These calculated values have been blurred a little, so none is exact

α-quartz SiO₂ (space group P3₂21, trigonal), complex of Si-site Ga and Si-site Sn (Ga_Si–Sn_Si) / approximate HSE06 (remark: the host may rearrange around Ga_Si–Sn_Si(+1)) / pairing energy (positive if bound) for (Ga_Si-Sn_Si)⁺ formed from Ga_Si⁺ + Sn_Si⁰ 0.23 eV